ML-r2SCAN gives Cd and P on each other's sites in Ba2Cd2P3 (space group C2/m) (charge: 0) an energy cost of swapping two nearby atoms of 2.36 eV.

ML-r2SCAN gives the interchange of one Ni atom and one Ca atom in Pd$_6$NiCa (space group Fm$\bar{3}$m, #225) (charge: 0) an energy cost of swapping two nearby atoms of 0.30 eV.